Surrogate-model predictions for materials that may not exist (not simulated directly)

With ML-HSE06 + spin-orbit coupling, we obtain for the InxAl1−xP (x = 0.75)/AlxGa1−xAs (x = 0.625) interface on In0.375Al0.625As(001) (remark: this method failed a lab check) a valence-band edge of In0.75Al0.25P above that of Al0.625Ga0.375As of -0.3 eV.
With ML-HSE06 + spin-orbit coupling, we obtain for In0.375Al0.4375Ga0.1875As0.5625Sb0.4375/In0.125Ga0.875Sb on InAs(110) (remark: this method failed a lab check) a valence-band edge of In0.375Al0.4375Ga0.1875As0.5625Sb0.4375 above that of In0.125Ga0.875Sb of -0.6 eV.
With ML-HSE06 + spin-orbit coupling, we obtain for In0.3125Al0.5Ga0.1875As/InP on InP(001) (remark: this method failed a lab check) a valence-band edge of In0.3125Al0.5Ga0.1875As above that of InP of 0.3 eV.
Calculations on the Hg0.125Cd0.875S0.6875Se0.25Te0.0625/InSb interface on InP(110) with ML-HSE06 + spin-orbit coupling (remark: this method failed a lab check) yield a valence-band edge of Hg0.125Cd0.875S0.6875Se0.25Te0.0625 above that of InSb of -2.0 eV.
With ML-HSE06 + spin-orbit coupling, we obtain for Ge/In0.375Al0.25Ga0.375P on Si0.5Ge0.5(001) (remark: this method failed a lab check) a valence-band edge of Ge above that of In0.375Al0.25Ga0.375P of 1.2 eV.
Calculations on the GaAs/InxGa1−xP (x = 0.8125) interface on In0.1875Al0.8125P(001) with ML-HSE06 + spin-orbit coupling (remark: this method failed a lab check) yield a valence-band edge of GaAs above that of In0.8125Ga0.1875P of 0.4 eV.
Calculations on In0.4375Ga0.5625P/Si0.71875Ge0.28125 on GaAs(110) with ML-HSE06 + spin-orbit coupling (remark: this method failed a lab check) yield a valence-band edge of In0.4375Ga0.5625P above that of Si0.71875Ge0.28125 of -0.5 eV.
Calculations on Si0.4375Ge0.5625/Zn0.9375Mg0.0625S0.1875Se0.8125 on Ge(110) with ML-HSE06 + spin-orbit coupling (remark: this method failed a lab check) yield a valence-band edge of Si0.4375Ge0.5625 above that of Zn0.9375Mg0.0625S0.1875Se0.8125 of 1.4 eV.
Calculations on AlAs/Al0.4375Ga0.5625As on In0.3Ga0.7As(001) with ML-HSE06 + spin-orbit coupling (remark: this method failed a lab check) yield a valence-band edge of AlAs above that of Al0.4375Ga0.5625As of -0.3 eV.
Calculations on the InxGa1−xAs (x = 0.75)/InxGa1−xP (x = 0.8125) interface on GaAs(001) with ML-HSE06 + spin-orbit coupling (remark: this method failed a lab check) yield a valence-band edge of In0.75Ga0.25As above that of In0.8125Ga0.1875P of 0.6 eV.
With ML-HSE06 + spin-orbit coupling, we obtain for the In0.9375Ga0.0625As0.9375Sb0.0625/In0.0625Ga0.9375As0.3125Sb0.6875 interface on GaP0.25Sb0.75(110) (remark: this method failed a lab check) a valence-band edge of In0.9375Ga0.0625As0.9375Sb0.0625 above that of In0.0625Ga0.9375As0.3125Sb0.6875 of -0.3 eV.
Calculations on the InSb/AlAs1−xSbx (x = 0.625) interface on GaSb(001) with ML-HSE06 + spin-orbit coupling (remark: this method failed a lab check) yield a valence-band edge of InSb above that of AlAs0.375Sb0.625 of 0.8 eV.
With ML-HSE06 + spin-orbit coupling, we obtain for the HgxCd1−xS (x = 0.3125)/InxAl1−xSb (x = 0.4375) interface on InP(110) (remark: this method failed a lab check) a valence-band edge of Hg0.3125Cd0.6875S above that of In0.4375Al0.5625Sb of -1.8 eV.
With ML-HSE06 + spin-orbit coupling, we obtain for ZnS0.4375Te0.5625/Zn0.8125Cd0.125Mg0.0625S0.125Se0.875 on GaAs(110) (remark: this method failed a lab check) a valence-band edge of ZnS0.4375Te0.5625 above that of Zn0.8125Cd0.125Mg0.0625S0.125Se0.875 of 0.7 eV.
Calculations on the GaAs1−xSbx (x = 0.4375)/Cd0.6875Mg0.3125S0.25Te0.75 interface on InSb(110) with ML-HSE06 + spin-orbit coupling (remark: this method failed a lab check) yield a valence-band edge of GaAs0.5625Sb0.4375 above that of Cd0.6875Mg0.3125S0.25Te0.75 of 1.0 eV.
Calculations on In0.1875Al0.125Ga0.6875As/GaAs0.1875P0.8125 on GaAs(001) with ML-HSE06 + spin-orbit coupling (remark: this method failed a lab check) yield a valence-band edge of In0.1875Al0.125Ga0.6875As above that of GaAs0.1875P0.8125 of 0.2 eV.